At the ML-r2SCAN level, tetragonal SrZnSbF (P4/nmm, #129) shows an electron polaron mass of 0.271 m_e.

At the ML-r2SCAN level, LuScO3 (R3c) shows an electron polaron mass of 5.1 m_e.

According to ML-r2SCAN, monoclinic magnesium molybdate (MgMoO4) (C2/m, #12) has an electron polaron mass of 12.1 m_e.

According to ML-r2SCAN, orthorhombic NiMgSnO4 (Imma, #74) has an electron polaron mass of 0.398 m_e.

According to ML-r²SCAN+rVV10 and r²SCAN, monoclinic AgPS3 (C2/m, #12) has an electron polaron mass of 1.48 m_e.

At the ML-r2SCAN level, tetragonal TiAuIn (P-4m2, #115) shows an electron polaron mass of 0.87 m_e.

According to ML-r2SCAN, Be2GeSiP4 (I-4) has an electron polaron mass of 0.346 m_e.

At the ML-r2SCAN level, monoclinic rubidium fluoroberyllate (Rb2BeF4) (P21/c, #14) shows an electron polaron mass of 2.00 m_e.

At the ML-r2SCAN level, trigonal SrLi2Te2 (P-3m1, #164) shows an electron polaron mass of 0.62 m_e.

According to ML-r2SCAN, orthorhombic Cs2YF5 (Pnma, #62) has an electron polaron mass of 1.66 m_e.

According to ML-r2SCAN, orthorhombic SrScCuS3 (Pnma, #62) has an electron polaron mass of 1.15 m_e.

According to ML-r²SCAN+rVV10 and r²SCAN, orthorhombic Ra2BeSbN (Cmc21, #36) has an electron polaron mass of 0.60 m_e.

According to ML-r2SCAN, SrLu2O4 (Pnma) has an electron polaron mass of 1.14 m_e.

At the ML-r2SCAN level, trigonal GaVO3 (P-31m, #162) shows an electron polaron mass of 4.02 m_e.

At the ML-r²SCAN+rVV10 and r²SCAN level, rhombohedral K6TaBiBr4O5 (R-3c, #167) shows an electron polaron mass of 8.2 m_e.

According to ML-r2SCAN, AgInGeS4 (I-4) has an electron polaron mass of 0.282 m_e.